{"formula": "Cu2HfTe2Se", "sg": "C2/m", "case": "Nb on Hf's site", "xc": "ML-HSE06", "remark": "further charges may be stable", "(0/-1) CTL below the CBM [eV]": 0.12}